Machine-learning estimates, not calculations

Crystal; Method; Work of separation [J/m²]
P-4m2 InGaAs2(001) [zincblende (100)] on Pm-3m CsPbCl3(100); surrogate r²SCAN+rVV10; 0.67